{"formula": "Ti4GePt7(023) slab", "sg": "No. 2", "xc": "ML-r2SCAN+rVV10", "specific surface energy [J/m^2]": 2.00}
{"formula": "SiBCH glass (atomic ratio Si:B:C:H = 29:19:47:5, density 2.887 g/cm³)", "xc": "ML-r2SCAN+rVV10", "remark": "a learned potential made the glass", "formation energy [eV atom⁻¹]": 0.19}
{"formula": "BiCo2Te3(110) slab", "sg": "No. 6", "xc": "an ML model of the study of adsorption in HSE06 (starting from r2SCAN's structures)", "HSE06 adsorption energy of OH [eV]": 0.53}
{"formula": "AuAlTe2(011) slab", "sg": "No. 33", "xc": "ML-r2SCAN+rVV10", "specific surface energy [J/m^2]": 0.33}
{"formula": "UZn3Co4Si6Te6O40", "sg": "P-1", "xc": "ML-r2SCAN+U", "predicted bandgap energy [eV]": 2.00}
{"formula": "Se0.58Ta0.27Te0.15 glass", "xc": "ML-r²SCAN", "remark": "a learned potential made the glass", "static dielectric constant": 17.9}
{"formula": "Ba2LaBiO6", "sg": "No. 12", "case": "N_O", "xc": "ML-DD-RSH-CAM", "remark": "further charges may be stable", "E(0/-) - E_VBM [eV]": 3.05}
{"formula": "amorphous As38Sb34Se28", "xc": "ML-r2SCAN+rVV10", "remark": "a learned potential made the glass", "formation energy [eV atom⁻¹]": 0.01}